Machine-learning estimates, not calculations

## cubic GaAs(100)/tetragonal SrTiN2(001) junction
ML-predicted r²SCAN+rVV10 results
work per unit area to separate the interface into two free surfaces: 1.27 J/m2

## anti-ThCr2Si2-type Gd2BiO2(001)/tetragonal BiOI(001) junction
ML-predicted r²SCAN+rVV10 results
remark: this method failed a lab check: work of separation
work per unit area to separate the interface into two free surfaces: 1.58 J/m2

## hexagonal Co(10-10)/rhombohedral RbNdSe2(10-11) junction
ML-predicted r²SCAN+rVV10 results
remark: this method failed a lab check: work of separation
work per unit area to separate the interface into two free surfaces: 1.04 J/m2

## hexagonal Nb3S4(11-20)/1T-PtTe2(0001) junction
ML-predicted r²SCAN+rVV10 results
work per unit area to separate the interface into two free surfaces: 0.4 J/m2

## R-3m TlBiTe2(0001) on R-3 YI3(0001)
ML-predicted r²SCAN+rVV10 results
work per unit area to separate the interface into two free surfaces: 0.19 J/m2

## I-43d Cu15Si4(110) on P6222 NbSi2(10-10)
ML-predicted r²SCAN+rVV10 results
work per unit area to separate the interface into two free surfaces: 3.57 J/m2

## body-centered cubic Mo(110)/trigonal CaMg2N2(0001) junction
ML-predicted r²SCAN+rVV10 results
remark: this method failed a lab check: work of separation
work per unit area to separate the interface into two free surfaces: 1.94 J/m2

## 3C-Ag(111)/tetragonal WSi2(001) junction
ML-predicted r²SCAN+rVV10 results
work per unit area to separate the interface into two free surfaces: 2.18 J/m2